Surrogate-model predictions

ML-HSE06 run on monoclinic HfO2, substitutional B on the Hf site in the first coordination shell of one S atom in place of a host O atom (remark: shallow levels aren't counted) finished: thermodynamic charge transition level (+5/+3) from the valence band = 1.14 eV